1. ordered Sr0.5Ca0.5S in R-3, migration of the sulfur interstitial, path: the easiest: ML-r2SCAN+rVV10 on a learned potential's paths E_mig 0.40 eV
2. Ba3Au4Sc2 in C2/m: ML-r²SCAN plasma frequency 2.20 eV
3. Sr2HfO4 in P4_2/ncm: ML-r2SCAN+U, with HSE06's ε∞ total (electronic + ionic) dielectric constant 21.8
4. Na(110) on ZrSi2(001) (C49 structure): ML-r2SCAN+rVV10 (remark: this method failed a lab check) interface separation energy 1.16 J m⁻²